Compound, Space group, Method, Remark, Result
tetragonal Sr2La4Hf2MnO14, "P42/mnm, tetragonal", ML-r²SCAN+U, -, hole effective mass 4.3 m0
InAs0.125P0.875/Hg0.5625Zn0.4375Se on In0.5Al0.5As(001), -, ML-HSE06 + SOC, this method failed a lab check, VBO (InAs0.125P0.875 relative to Hg0.5625Zn0.4375Se) 0.04 eV
rhombohedral SrGe(IrO3)2, "R-3, rhombohedral", ML-r²SCAN+U, -, hole effective mass 3.5 m0
S in the Cu matrix (T = 650 K), -, ML-r²SCAN, -, grain boundary segregation free energy -0.97 eV